Learned estimates of DFT results (not first-principles results):

formula & symmetry & method & static dielectric constant \\
\hline
orthorhombic YVNi$_{2}$Sn$_{2}$ & Pmn2$_{1}$ & ML-DFT-r2SCAN & 29.4 \\
orthorhombic SrMg$_{2}$O$_{3}$ & Immm & ML-DFT-HSE06 & 14.5 \\